# Predictions of a model fitted to DFT for possibly hypothetical materials (not first-principles results)

Calculations on the Mn4Rh3Ga2 (01-2) surface [P-1, triclinic] with ML-r²SCAN yield an E_surf of 1.65 J m-2.